ML estimates (not first-principles results)

an ML model of a learned potential run on amorphous Tl63Ge37 oxide finished: ρ = 4.77 g cm⁻³
ML-r2SCAN+rVV10 with HSE06 band edges run on TiO₂(100) [P4₂/mnm]/antifluorite K₂S(111) finished: valence band offset ΔEv (positive if lower in K₂S) = -2.49 eV
ML-r2SCAN+rVV10 run on Cs₂ZnPo₂ (space group Ibam) finished: effective mass (holes) = 1.60 m_0
ML-r2SCAN+rVV10 run on Rb₂AlInSb₃ (space group P2₁/c) finished: CBM effective mass = 0.50 m_0
ML-r2SCAN+rVV10 run on amorphous Zn49Ga43Sn8 oxide (remark: a learned potential made the glass) finished: formation energy = -1.78 eV per atom
ML-r2SCAN+rVV10 run on cubic KBr(100) on top of rhombohedral RbTbSe₂(0001) (remark: this method failed a lab check) finished: ideal work of separation = 0.18 J/m2
ML-r²SCAN run on amorphous Fe55B34Nb11 (remark: a learned potential made the glass) finished: ρ = 7.24 g cm⁻³
an ML model of a dielectric-dependent hybrid with spin–orbit coupling run on La₀.₅Y₀.₅ScO₃/Sr₀.₅Ca₀.₅HfO₃ interface on a (001) LaAl₀.₅Ga₀.₅O₃ substrate (remark: this method failed a lab check) finished: valence band offset ΔEv (positive if lower in Sr₀.₅Ca₀.₅HfO₃) = 0.56 eV
ML-HSE06 run on Zn4TeSe3 (space group R-3c) finished: predicted Eg = 1.40 eV
ML-r2SCAN+rVV10 run on In₂Sn₄Ge₃Se₁₀ (space group I4₁/acd) finished: effective mass (holes) = 0.61 m_0
ML-r2SCAN+rVV10 with HSE06 band edges run on β-FeSi₂(010)/orthorhombic GdAlO₃(100) (remark: 4f levels left out) finished: valence band offset ΔEv (positive if lower in GdAlO₃) = 3.91 eV
ML-r²SCAN run on IrSr/a-Al₂O₃, with 4.5 interfacial O atoms per nm² (remark: a learned potential made the glass) finished: work per unit area to separate the interface without relaxation = 2.19 J/m2
ML-r2SCAN+rVV10 run on Rb₂NaRhF₆ (space group P3̄m1) finished: CBM effective mass = 6.4 m_0
ML-r²SCAN run on Li₂CaZr₂As₄ (space group R3̄m) finished: shear modulus = 50 GPa
ML-r²SCAN run on Mn₃GaN (space group Pm3̄m) finished: shear modulus = 69 GPa
ML-r2SCAN+rVV10 run on Sc21V3Ru4I40 (space group Pm-3n) finished: CBM effective mass = 3.1 m_0